# Learned estimates of DFT results

Calculations on Y₂Rh₃In (space group P3̄m1, no. 164) with ML-r2SCAN yield a stiffness coefficient c13 of 96 GPa.